SrHfBr6 (C2/m)
functional: ML-r2SCAN+rVV10
hole mass: 1.7 m_0

Ba3SnN3H (Cmce)
functional: ML-DFT-r2SCAN
hole mass: 1.7 m_0